Estimates, from a fitted model

For each compound: ML-estimated band gap [eV]; ML-estimated thermal conductivity [W m⁻¹ K⁻¹]; ML-estimated enthalpy of formation ΔH_f [eV per atom]
tetragonal AgHg2InS0.1Se3.9 (I-42m), 0.45 0.74 -0.34
Na2Ga2Si0.04Sn0.96S6, 2.79 1.33 -0.98
Cs3Bi1.58Sb0.42Br9, 2.49 0.235 -1.34
SrMg2P2O8, 7.28 1.92 -3.11
KGd2Ag3Te5, 1.15 0.60 -0.98
Li2Ga2SnS6, 3.13 2.45 -1.00
Mn0.38Zn0.62SiN2, 3.90 9.6 -1.02
Pt2CdSnS4, 1.19 3.93 -0.52